Neural-network predictions for possibly hypothetical materials (not calculations):

We ran ML-DFT-HSE06 on the MnW₃S₄ (010) surface [P1̄, No. 2] (from the bulk band edges) and found that its ionization energy is 5.03 eV.
When amorphous W₀.₉₂Na₀.₀₈O₂.₈ is calculated with ML-r2SCAN+rVV10 (remark: a learned potential made the glass), the modulus of elasticity in tension is 37.7 GPa.
We ran ML-r2SCAN+rVV10 with HSE06 band edges on Fdd2 TiP2S6(100) on R-3 MnTiO3(01-12) and found that its valence-band edge of TiP₂S₆ above that of MnTiO₃ is -0.31 eV.
We ran ML-r2SCAN+rVV10 on amorphous Ag₀.₀₈Ge₀.₂₄Sb₀.₀₃Te₀.₆₅ (remark: a learned potential made the glass) and found that its formation energy per atom is 0.07 eV/atom.